Rough figures, taken from calculations and perturbed at random.

Q: What is the approximate HSE06 hybrid DFT Eb for neutral defects (positive if bound) for Mo on In's site next to Zn on In's site in bixbyite In2O3 (Ia-3)? A: about 2.56 eV.
Approximate HSE06 hybrid DFT | a complex of a B-for-Ga substitution and an As-for-N substitution in GaN | Eb for neutral defects (positive if bound) | about 0.9 eV
In the case of a complex of Li in an interstitial position and a Be-for-Ga substitution in GaAs, the Eb for neutral defects (positive if bound) from approximate HSE06 hybrid DFT is 2.06 eV.
Property: Eb for neutral defects (positive if bound); system: a complex of a Mg-for-Ga substitution and a Mg-for-Ga substitution in β-Ga2O3 (No. 12); approximate HSE06 hybrid DFT value: -0.17 eV.
This section concerns a complex of an Y-for-Hf substitution and an Y-for-Hf substitution in ferroelectric orthorhombic HfO2, whose Eb for neutral defects (positive if bound) in approximate HSE06 hybrid DFT is 0.49 eV.
We consider a complex of a missing B atom and a N-on-B antisite defect in h-BN (remark: v_B can rearrange into a lower defect), for which the approximate HSE06 hybrid DFT Eb for neutral defects (positive if bound) is 3.4 eV.
Approximate HSE06 hybrid DFT puts the Eb for neutral defects (positive if bound) for a complex of a K-for-Sn substitution and a F-for-O substitution in alpha-SnO (No. 129) at 1.51 eV.
When a complex of a missing Si atom and a Hf-for-Si substitution in α-quartz SiO2 (No. 154) (remark: Hf_Si–v_Si can rearrange into a lower defect) is treated with approximate HSE06 hybrid DFT, the Eb for neutral defects (positive if bound) is 2.4 eV.
If approximate HSE06 hybrid DFT is used for a complex of a B-for-Al substitution and a B-for-Al substitution in AlN, the resulting Eb for neutral defects (positive if bound) is -0.7 eV.
The predicted Eb for neutral defects (positive if bound) for a complex of an Al-for-Sc substitution and an Al-for-Sc substitution in cubic Sc2O3 (No. 206), using approximate HSE06 hybrid DFT, is -0.1 eV.
The Eb for neutral defects (positive if bound) that approximate HSE06 hybrid DFT assigns to a complex of a Ta-for-Mo substitution and a C-for-S substitution in molybdenite (MoS2) (No. 194) is about -0.69 eV.
The approximate HSE06 hybrid DFT functional places the Eb for neutral defects (positive if bound) for Al on Hf's site next to S on O's site in monoclinic HfO2 (P21/c) (remark: a level of Al_Hf–S_O may be missing) at 2.69 eV.
